Estimates, from a fitted model

Columns: ML-estimated bandgap [electron volts]; ML-estimated bulk modulus K [GPa]
Re0.75Mn0.25O3: 2.6 33
In1.1088Ga4.4352Cu0.881Se7.575: 1.8 42
Cs0.75K0.25ReO4: 4.5 18
CsB3P2S10: 3.5 16
TlCd0.4Mn0.6Cl3 (No. 62): 3.9 27
InSbSeF4: 3.1 25
Si0.9C0.1O2 (No. 92): 8.1 29
SiSnO3: 3.4 27
Ni0.46Mg0.54O: 4.0 170
Cd3Sb1.66Bi0.34: 0.10 46
Zn0.85S0.7Ga0.3P0.15: 2.4 65
RbSb0.6B0.4Se2 (C2/c): 1.9 15
As2S0.05Se2.95: 1.9 18
Ba0.28Ca0.72ZrO3: 5.3 150
Ru2P3: 0.9 200
Fe0.22Co0.78O: 2.6 170
La0.94Ce0.06AgSO: 2.6 77
MgCr1.81Rh0.19O4: 2.7 190
Na2.1As0.07Se0.93: 1.9 26
Rb3Cu3Sn3C3S13: 2.1 23
YTaPt3O10: 2.0 210
CdS0.98Se0.02: 2.4 60
K3H4Au7O14: 2.0 45
Cs2SnBr5.47Cl0.53: 3.0 11